Properties predicted by machine learning for possibly hypothetical materials (not simulated directly):

formula  symmetry  case  functional  remark  result
Al3B8Li  P6/mmm  (20-21) slab  ML-DFT-r2SCAN  -  surface energy 1.9 J/m²
Mg32S6Se25Te  P3m1  -  ML-DFT-r2SCAN  -  bulk modulus 52 GPa
CaNi2Ta  R-3m  (01-12) slab  ML-DFT-r2SCAN  -  adsorption energy of NH3 by r2SCAN -1.1 eV
amorphous Si82B11Zr7 oxide  -  -  ML-r2SCAN with HSE06's shift  a learned potential made the glass; this method failed a lab check  estimated Tauc gap 6.4 eV
Ta5Ge6  P-3m1  -  ML-DFT-r2SCAN  -  formation energy -0.2 eV per atom
Ba3Zr6Fe6N14  I4/m  N vacancy  ML-r2SCAN with HSE06 band edges  further charges may be stable  transition level above valence band (+1/0) 1.0 eV
amorphous magnesium silicon oxynitride (Si/(Mg+Si) = 0.5, N/(N+O) = 0.37)  -  -  ML-r2SCAN+rVV10  a learned potential made the glass  density 2.9 g/cm³
AgAlTe2  I-42d  (103) surface  ML-r2SCAN+rVV10  -  surface energy 0.5 J/m²
Al4As4Sb2SnZn  I-42m  substitutional Mg on the Al site (MgAl), at the defect's most favorable μ limit  ML-r2SCAN+rVV10 with HSE06 band edges  further charges may be stable  formation energy with Fermi level in mid gap 0.4 eV
Sc3Si5 contact on AlGaAs2(001)  -  -  ML-DFT-r2SCAN  -  interface energy 0.2 J/m²
Mg2Pt9Ra  P4/mmm  (001) slab  ML-DFT-r2SCAN  -  surface energy 1.0 J/m²
Co (cobalt metal)  Im-3m  dilute O dopant  ML-DFT-r2SCAN  -  heat of solution from its element 0.4 eV